Machine-learning estimates, not calculations

alpha-Al2O3, Cl_O-Ge_Al pair
functional: surrogate HSE06
binding energy of the neutral pair: 3.87 eV

hafnon (HfSiO4), nearest-neighbor pair of nitrogen on the oxygen site and a C_Si substitution
functional: ML-estimated HSE06
fixed-charge binding energy for C_Si(-2) + N_O(-1) → C_Si–N_O(-3): -0.53 eV

α-quartz SiO2 in P3221, oxygen atom at an interstitial site beside a beryllium atom occupying a silicon site
functional: surrogate HSE06
energy gain upon Be_Si(-1) + O_i(0) → Be_Si–O_i(-1): 2.16 eV

diamond cubic Si in Fd-3m, nearest-neighbor pair of interstitial N and a Mn atom at an interstitial site
functional: estimated HSE06
defect-pair binding energy for Mn_i(+1) + N_i(-1) → Mn_i–N_i(0): 2.37 eV

monoclinic ZrO2, Sr on Zr's site next to interstitial Na
functional: ML-predicted HSE06
pair binding energy at total charge +1: 0.36 eV

crystalline InGaZnO4, with Ga and Zn ordered in rows, nearest-neighbor pair of a K interstitial and Lu substituting for Ga
functional: surrogate HSE06
binding energy for E_F pinned at the conduction band's bottom: 0.12 eV

ferroelectric orthorhombic HfO2, Li at a Hf site paired with a P atom occupying a Hf site
functional: ML-estimated HSE06
binding energy of the -6 complex: -0.73 eV

MgO in Fm-3m, V_Mg-Mn_i complex
functional: estimated HSE06
binding energy (attraction positive) for v_Mg(-2) + Mn_i(+2) → v_Mg–Mn_i(0): 3.46 eV

4H-SiC, interstitial H atom directly beside substitutional K on the C site
functional: ML-estimated HSE06
equilibrium binding energy at mid-gap: 2.5 eV

hexagonal GaN, interstitial K next to interstitial Li
functional: ML-HSE06
binding energy of the complex formed via K_i(+1) + Li_i(+1) → K_i–Li_i(+2): -0.28 eV

rutile SnO2 in P42/mnm, substitutional Se on the O sublattice next to a Co atom at an interstitial site
functional: ML-predicted HSE06
binding energy of the complex formed via Se_O(0) + Co_i(+1) → Se_O–Co_i(+1): 0.16 eV

antiferrodistortive SrTiO3, extra Fe atom between lattice sites adjacent to the Ta_Ti substitutional defect
functional: ML-HSE06
association energy for Ta_Ti(+1) + Fe_i(+2) → Ta_Ti–Fe_i(+3): -0.07 eV

bixbyite Y2O3, W_Y-Zr_Y pair
functional: surrogate HSE06
complex binding energy, W_Y(0) + Zr_Y(0) → W_Y–Zr_Y(0): 0.57 eV

cuprite Cu2O, nearest-neighbour configuration of the Mg_Cu substitutional defect and one Be atom in place of a host Cu atom
functional: surrogate HSE06
binding energy when E_F lies at mid-gap: -0.36 eV

c-BN, Ga on N's site next to Li on B's site
functional: estimated HSE06
binding energy (positive if they attract) (Ga_N(0) + Li_B(-2) → Ga_N–Li_B(-2)): 0.71 eV

zinc-blende CdTe, complex of the P-on-Te substitution and Mo on the Cd sublattice at nearest-neighbour separation
functional: estimated HSE06
binding energy for Mo_Cd(+1) + P_Te(-1) → Mo_Cd–P_Te(0): 0.54 eV

HfZrO4 in Pc, vacancy on the Zr site beside Na substituting for Hf, an ordered alloy
functional: estimated HSE06
association energy for Na_Hf(0) + v_Zr(0) → Na_Hf–v_Zr(0): 1.46 eV

2H-AlN, Mn on the Al sublattice and the Sb-on-Al substitution on neighbouring sites
functional: ML-HSE06
binding energy with pair and constituents neutral: 2.14 eV

rutile GeO2, Sc on the Ge sublattice next to the Ge monovacancy
functional: estimated HSE06
binding energy, neutral complex from neutral partners: 1.46 eV

β-Ga2O3, complex of C replacing a Ga atom and an O vacancy
functional: ML-predicted HSE06
binding energy, neutral complex from neutral partners: 0.61 eV

wurtzite ZnO in P63mc, Ca on Zn's site next to interstitial N
functional: ML-estimated HSE06
neutral binding energy: 0.29 eV

zinc-blende GaAs, Ca on Ga's site next to O on As's site
functional: ML-HSE06
E_B (neutral): 2.61 eV

Si2N2O in Cmc21, first-neighbour pair formed by the F_O substitutional defect and Ba on the Si sublattice
functional: ML-predicted HSE06
binding energy (positive if they attract) (Ba_Si(+1) + F_O(+1) → Ba_Si–F_O(+2)): 1.23 eV

fluorite CaF2, substitutional indium on the calcium sublattice next to a cobalt atom at an interstitial site
functional: ML-predicted HSE06
equilibrium binding energy at the conduction band's bottom: 0.34 eV

germanium, complex of a Sb atom occupying a Ge site and interstitial Ge
functional: estimated HSE06
binding energy (positive if they attract) (Sb_Ge(+1) + Ge_i(0) → Sb_Ge–Ge_i(+1)): 0.1 eV

2H-MoS2 in P63/mmc, Ag_Mo-Ta_Mo pair
functional: surrogate HSE06
pair binding energy at total charge -2: -0.26 eV

SiGe, ordered as zinc blende (the real alloy is random), one H atom in an interstitial position in the first coordination shell of H at a site normally held by Ge
functional: ML-estimated HSE06
binding energy for E_F pinned at the valence band's top: 1.59 eV

cubic BAs in F-43m, Ge_B-As_i pair
functional: ML-estimated HSE06
binding energy (attraction positive) for Ge_B(+1) + As_i(0) → Ge_B–As_i(+1): 0.01 eV

C in Fd-3m, vanadium (V, which isn't a vacancy) on C's site next to interstitial H
functional: ML-predicted HSE06
binding energy (positive if they attract) (vanadium_C(+1) + H_i(0) → vanadium_C–H_i(+1)): 0.93 eV

α-SnO in P4/nmm, nearest-neighbor pair of fluorine in place of one oxygen atom and substitutional chlorine on the oxygen sublattice
functional: ML-estimated HSE06
binding energy (Fermi level at mid-gap): -0.12 eV